* MgRh$_{2}$Si in Fm$\bar{3}$m: ML-r2SCAN+rVV10 T$_{vis}$ of a 10 nm film 29.5 %
* RbCoGe in Pnma: ML-r2SCAN T$_{vis}$ of a 10 nm film 44.7 %
* TiMgSnN in P$\bar{6}$m2: ML-r2SCAN T$_{vis}$ of a 10 nm film 26.7 %
* Mg2InSr2 in P21/m: ML-r2SCAN+rVV10 T$_{vis}$ of a 10 nm film 32.2 %
* Y$_{6}$Si$_{2}$TeS$_{3}$ in C2/m: ML-r2SCAN T$_{vis}$ of a 10 nm film 46.5 %
* MgPdPtCu in Pmmm: ML-r2SCAN T$_{vis}$ of a 10 nm film 22.9 %
* La$_{6}$Ni$_{2}$PS$_{3}$ in C2/m: ML-r2SCAN+rVV10 T$_{vis}$ of a 10 nm film 50.5 %
* HfTiW$_{4}$ in F$\bar{4}$3m: ML-r2SCAN T$_{vis}$ of a 10 nm film 12.2 %